Properties predicted by machine learning for materials that may not exist:

crystal, space group, case, theory, remark, transition level above valence band (0/-1) [eV]
monoclinic C₁₇H₁₇NO₄Zr, "C2, No. 5", N vacancy, ML-HSE06, further charges may be stable, 3.51
tetragonal BiMgBaF, "P4/nmm, No. 129", F-site Se, ML-HSE06, further charges may be stable, 0.39
hexagonal ZrK₂Si₃O₉, "P6₃/m, No. 176", Si-site Mn, ML-r2SCAN with HSE06 band edges, further charges may be stable, 3.59
monoclinic Ag₂SiS₃, "Cc, No. 9", Si-site Al, ML-DD-RSH-CAM, further charges may be stable, 0.36
cubic copper niobium sulfide, "P-43m, No. 215", S vacancy, ML-r2SCAN+rVV10 with HSE06 band edges, further charges may be stable, 2.45
rhombohedral bismuth sulfide, "R-3m, No. 166", Bi-site Pb, ML-HSE06, further charges may be stable, 0.08
tetragonal Ac₅NaS₈, "I-4, No. 82", Ac vacancy, ML-r2SCAN+rVV10 with HSE06 band edges, further charges may be stable, 0.75
orthorhombic Zn₂CaO₃, "Pbca, No. 61", Ca-site Co, ML-r2SCAN with HSE06 band edges, further charges may be stable, 3.56
BN, P63mc, N vacancy, ML-DD-RSH-CAM, further charges may be stable, 4.88
monoclinic ZnCdSe₂, "Cm, No. 8", Zn-site Fe, ML-HSE06, further charges may be stable, 2.21
tetragonal Zn₂CdMg₂Te₅, "I-4m2, No. 119", Mg-site Co, ML-HSE06, further charges may be stable, 1.76
cubic Cd₃HgTe₄, "P-43m, No. 215", Te-site N, ML-r2SCAN+rVV10 with HSE06 band edges, further charges may be stable, 0.05
monoclinic lead phosphate, "C2/c, No. 15", O vacancy, ML-HSE06, further charges may be stable, 4.22
Ca2SiGeO6, P21/c, Li on Ca's site, ML-DD-RSH-CAM, further charges may be stable, 1.74
tetragonal silver tetrafluoroaurate, "I4/mcm, No. 140", Ag vacancy, ML-r2SCAN with HSE06 band edges, further charges may be stable, 0.83
cubic silicon nitride, "Fd-3m, No. 227", Si antisite on the N site, ML-r2SCAN with HSE06 band edges, further charges may be stable, 3.64